Estimates for ideal, clean interfaces

Task: estimate the surrogate r2SCAN+rVV10 result for Pnnm Pd₂B(110) on top of Fm3̄m SnTe(110) (remark: this method failed a lab check: work of separation).
Answer: work of separation 1.46 J/m2

Task: estimate the surrogate r2SCAN+rVV10 result for P6₃/mmc La(0001) on top of Im3̄m K(111).
Answer: work of separation 0.58 J/m2

Q: What does surrogate r2SCAN+rVV10 give for Pm3̄m VTc(111) on top of P6₃mc CdSe(0001)A (remark: this method failed a lab check: work of separation)?
A: The work of separation is 2.37 J/m2.

Q: What does surrogate r2SCAN+rVV10 give for Pm3̄m NbRh₃(100) on top of P4/mmm Ba₂Nb₅O₉(001)?
A: The work of separation is 2 J/m2.

Task: estimate the surrogate r2SCAN+rVV10 result for Fm3̄m K₂Se(110) on top of Pmc2₁ AlGaN₂(010) [wurtzite (10-10)].
Answer: work of separation 0.97 J/m2

Task: estimate the surrogate r2SCAN+rVV10 result for Pbcn W₂C(010) on top of Fm3̄m Cu(100).
Answer: work of separation 3.84 J/m2

Task: estimate the surrogate r2SCAN+rVV10 result for Pnma Cr3C2(001) on C2/m Pt3Si(11-1).
Answer: work of separation 4.28 J/m2

Task: estimate the surrogate r2SCAN+rVV10 result for P6₃/mmc Hf(0001) on top of Fm3̄m AgBr(111) (remark: this method failed a lab check: work of separation).
Answer: work of separation 2.17 J/m2

Q: What does surrogate r2SCAN+rVV10 give for Pm-3m NdCd(100) on Pa-3 CoS2(100)?
A: The work of separation is 4.53 J/m2.

Q: What does surrogate r2SCAN+rVV10 give for P6/mmm NbAu₂(112̄0) on top of F4̄3m CdSe(100) (remark: this method failed a lab check: work of separation)?
A: The work of separation is 2.02 J/m2.

Q: What does surrogate r2SCAN+rVV10 give for P4₂/nmc HfO₂(100) on top of P6₃mc GaN(112̄0)?
A: The work of separation is 1.64 J/m2.

Task: estimate the surrogate r2SCAN+rVV10 result for I4₁/amd Sn(110) on top of Pm3̄m BaZrO₃(100) (remark: this method failed a lab check: work of separation).
Answer: work of separation 0.64 J/m2

Task: estimate the surrogate r2SCAN+rVV10 result for P3₁21 IrGe₄(0001) on top of Fd3̄m LaRu₂(111).
Answer: work of separation 2.86 J/m2

Q: What does surrogate r2SCAN+rVV10 give for Sb(0001) on top of Li₂CO₃(001) (zabuyelite type) (remark: this method failed a lab check: a work of adhesion's change between two substrates)?
A: The work of separation is 0.23 J/m2.

Q: What does surrogate r2SCAN+rVV10 give for Fm3̄m Ar(100) on top of Fm3̄m CdO(100)?
A: The work of separation is 0.17 J/m2.

Q: What does surrogate r2SCAN+rVV10 give for P4/nmm ZrSiS(001) on top of P4₂/mnm RuO₂(110)?
A: The work of separation is 0.72 J/m2.